Calculated results with some random noise added

We ran approximate HSE06 on a Li_Ga substitution in monoclinic Ga2O3 and found that its thermodynamic 0/-1 level above the valence band is 1.46 eV.
We ran approximate HSE06 on the nearest-neighbour pair of Ca at a site normally held by Al and Mg substituting for Al in wurtzite AlN (space group P63mc) and found that its transition level above valence band (+1/0) is -0.12 eV.